ML-r2SCAN predicts that LiLu2 in R-3m has an estimated band gap of 0.00 eV. ML-r²SCAN with HSE06 band edges gives Pd on Zn's site in Zn2Ge2AsP3 in C2 (remark: further charges may be stable) a transition level above valence band (0/-1) of 0.68 eV. ML-HSE06 predicts that Ca4PSbSe in P-421c, No. 114 has an electronic permittivity of 7.11. ML-r²SCAN+rVV10 gives a dilute Nb solute in Sb in R-3m a heat of solution from its element of 1.64 eV.